# Output of a DFT surrogate

compound & symmetry & case & functional & remark & result \\
\hline
Cs3K2Al3TiF18 & Cm & Cl on Al's site & ML-HSE06 hybrid DFT & further charges may be stable & transition level above valence band (+1/0) 2.26 eV \\
monolayer WS2 on Ta2Se & - & - & ML-r2SCAN+rVV10 & - & unrelaxed work of separation 0.34 J/m² \\
orthorhombic Ca$_3$Y$_3$Mo$_2$N$_9$ & Pmn2$_1$, no. 31 & interstitial nitrogen (N$_{i}$) & ML-HSE06 hybrid DFT & further charges may be stable & transition level above valence band (+1/0) 1.07 eV \\
Cd/HfO$_2$, with 2 interfacial O atoms per nm² & - & - & ML-r2SCAN meta-GGA & a learned potential made the glass & unrelaxed work of separation 1.99 J/m² \\
interface of Ga$_{0.4375}$Al$_{0.5625}$Sb with Al$_{0.5}$In$_{0.5}$As on GaSb(110) & - & - & ML-HSE06+SOC & this method failed a lab check & electron barrier from the first layer into the second -0.91 eV \\
monoclinic BiSb$_7$Te$_{12}$ & C2/m, no. 12 & - & ML-r2SCAN meta-GGA & - & electron effective mass 0.170 m_e \\
F-43m AlSb(110) on Pm-3m BaSnO3(110) & - & - & ML-r2SCAN+rVV10 with HSE06 band edges & - & valence offset (film less substrate) 2.95 eV \\
interface of InP$_{0.3125}$As$_{0.6875}$ with CdTe$_{0.375}$S$_{0.625}$ on ZnTe(001) & - & - & ML-HSE06+SOC & this method failed a lab check & electron barrier from the first layer into the second 0.34 eV \\